| Crystal | Functional | Remark | W_sep [J m⁻²] |
|---|---|---|---|
| rhombohedral CdCl2 (0001)/hexagonal C (0001) interface | ML-r2SCAN+rVV10 | this method failed a lab check | 0.27 |
| cubic LaTe (100)/WC-type MoP (10-11) interface | ML-r2SCAN+rVV10 | this method failed a lab check | 2.05 |
| cubic NaBr (110)/orthorhombic P2O5 (100) interface | ML-r2SCAN+rVV10 | this method failed a lab check | 0.19 |
| P4/nmm ZrSiSe(001) on Cmcm NiB(010) | ML-r2SCAN+rVV10 | this method failed a lab check | 0.73 |
| CsCl-type NdHg (110)/aragonite-type LaBO3 (100) interface | ML-r2SCAN+rVV10 | this method failed a lab check | 1.36 |
| tetragonal CdSiAs2 (110)/rhombohedral Ge4As2Te7 (0001) interface | ML-r2SCAN+rVV10 | this method failed a lab check | 0.29 |
| I4/m Ba2CaWO6(001) on P4mm BaTiO3(100) | ML-r2SCAN+rVV10 | this method failed a lab check | 2.89 |
| tetragonal BaNb7O9 (001)/TaN (10-10) (P-62m) interface, fit 2 | ML-r2SCAN+rVV10 | this method failed a lab check | 2.74 |
| cubic Na2S (111)/cubic SrF2 (111) interface | ML-r2SCAN+rVV10 | this method failed a lab check | 0.35 |
| fluorite-type PtIn2 (110)/orthorhombic MgTi2O5 (001) interface | ML-r2SCAN+rVV10 | this method failed a lab check | 0.72 |
| R-3m CuRhO2(01-12) on Pm-3m BaSnO3(100), fit 4 | ML-r2SCAN+rVV10 | this method failed a lab check | 1.89 |
| cubic LuRh2 (111)/monoclinic As2Te3 (201) interface | ML-r2SCAN+rVV10 | this method failed a lab check | 2.71 |
| orthorhombic P (010)/L21 Co2MnAl (100) interface | ML-r2SCAN+rVV10 | this method failed a lab check | 3.02 |
| tetragonal BaNb7O9 (001)/tetragonal YPO4 (100) interface, fit 2 | ML-r2SCAN+rVV10 | this method failed a lab check | 0.76 |
| rhombohedral Bi4Se3 (0001)/tetragonal HfO2 (001) interface | ML-r2SCAN+rVV10 | this method failed a lab check | 0.32 |
| Pnma SnSe(100) on Fm-3m ZrO2(110) | ML-r2SCAN+rVV10 | this method failed a lab check | 0.74 |